Estimates from a network trained on simulations for possibly hypothetical materials (not first-principles results):

According to ML-r2SCAN+rVV10, KTl2VSe4 (I-42m) has an effective hole mass of 0.84 m_0.
At the ML-r2SCAN+rVV10 level, triclinic C7H13Cl2Mo2NO6 (P-1) shows an effective hole mass of 19.0 m_0.
At the ML-r2SCAN+rVV10 level, triclinic H22O14P4Pr2Sr16 (P-1) shows an effective hole mass of 4.8 m_0.
According to ML-DFT (r2SCAN), Gd2SiO5 (Pnma) has an effective hole mass of 3.3 m_0.
At the ML-r2SCAN+rVV10 level, triclinic CuV2O6 (copper metavanadate) (P-1) shows an effective hole mass of 6.1 m_0.
At the ML-r2SCAN+rVV10 level, monoclinic Mo8S15Tc (C2/m) shows an effective hole mass of 1.98 m_0.
At the ML-r2SCAN+rVV10 level, rhombohedral Br8K3Li3Zn (R-3m) shows an effective hole mass of 2.82 m_0.
According to ML-r2SCAN+rVV10, triclinic C7H16N6O3 (P-1) has an effective hole mass of 8.5 m_0.
According to ML-DFT (r2SCAN), monoclinic Be2Mg2P13Sn4Tm (C2/m) has an effective hole mass of 0.58 m_0.
At the ML-DFT (r2SCAN) level, monoclinic Cl2F4IrTl2 (C2/m) shows an effective hole mass of 5.2 m_0.
According to ML-r2SCAN+U, CaLaCoZnO6 (P1) has an effective hole mass of 2.57 m_0.
At the ML-r2SCAN+rVV10 level, orthorhombic C6H4N4S (Pbcn) shows an effective hole mass of 4.6 m_0.
According to ML-r2SCAN+rVV10, monoclinic AuKNPSe2 (P2_1/m) has an effective hole mass of 0.71 m_0.
According to ML-r2SCAN+rVV10, C11H10Br2O (Cc) has an effective hole mass of 7.6 m_0.
At the ML-DFT (r2SCAN) level, monoclinic GeLi4Mg6Se8Zn2 (P2_1/c) shows an effective hole mass of 0.75 m_0.
At the ML-DFT (r2SCAN) level, orthorhombic AlBiO5Si (Pbam) shows an effective hole mass of 1.28 m_0.